Crystal; Space group; Method; Estimated least direct gap [eV]
SrNiF4; I4/mcm; ML-r2SCAN+U; 4.46
Rb2KSnSeClF4; I4mm; ML-HSE06; 3.86
Li2MoO4; Cmm2; ML-r2SCAN+U; 4.85
Ca2AlPO6; I4/m; ML-r2SCAN; 5.13